Neural-network predictions for possibly hypothetical materials (not simulated directly):

Formula & Symmetry & Case & Method & Remark & Result \\
\hline
crystalline RuV on amorphous alumina & - & - & ML-r2SCAN meta-GGA & a learned potential made the glass; this method failed a lab check & effective work function 4.37 eV \\
TiMn2Co2Pt7 & P-6m2 & (10-10) surface & an ML model of the study of adsorption in HSE06+D4 (starting from r2SCAN's structures) & - & adsorption energy of H by HSE06+D4 -0.81 eV \\
amorphous (SiO$_2$)$_{0.44}$(TiO$_2$)$_{0.38}$(HfO$_2$)$_{0.18}$ & - & - & ML-r2SCAN with HSE06's shift & a learned potential made the glass; this method failed a lab check & estimated Tauc gap 4.47 eV \\
Ti6AuZn5 & Cmmm & - & ML-r2SCAN meta-GGA & - & estimated band gap 0.00 eV \\
Na2Lu(CO3)(PO4) & P21/m & at 300 K & ML-r2SCAN meta-GGA & - & isotopically pure lattice thermal conductivity 1.23 W/(m K) \\
Dy$_4$Sr$_4$K$_8$Se$_{11}$SI$_3$Br & Pm, No. 6 & - & ML-r2SCAN meta-GGA & - & bulk modulus 30.7 GPa \\
BaLi$_2$Cl$_4$ & Fd$\bar{3}$m, No. 227 & - & ML-r2SCAN+rVV10 & - & shear modulus 7.8 GPa \\
Sc$_2$S$_3$ & P$\bar{1}$, No. 2 & Li at an interstitial site, in the growth regime where the defect forms most readily & ML-r2SCAN with HSE06 band edges & further charges may be stable & formation energy with Fermi level in mid gap -0.71 eV \\
Ga4Se3S3 & Pmc21 & interstitial S, in the growth that favours it most & ML-r2SCAN+rVV10 with HSE06 band edges & further charges may be stable & formation energy with Fermi level in mid gap 1.54 eV \\
In4As3P & Pmm2 & Tm on In's site, in the growth that favours it most & ML-r2SCAN+rVV10 with HSE06 band edges & further charges may be stable & formation energy with Fermi level in mid gap 1.69 eV \\
Cu$_4$LaCaO$_8$ & P$\bar{1}$, No. 2 & - & ML-r2SCAN meta-GGA & without LO-TO splitting & highest zone-center phonon frequency 672 cm-1 \\
SnZn$_2$Zr & P4/mmm, No. 123 & neutral Zr monovacancy, zirconium chemical potential at its upper limit & ML-r2SCAN meta-GGA & - & formation energy 1.97 eV \\